Surrogate-model predictions

beta-Si3N4 (P63/m), La on Si's site next to Sn on Si's site by surrogate HSE06 => association energy for La_Si^× + Sn_Si^× -> (La_Si–Sn_Si)^× (positive = bound) 0.17 eV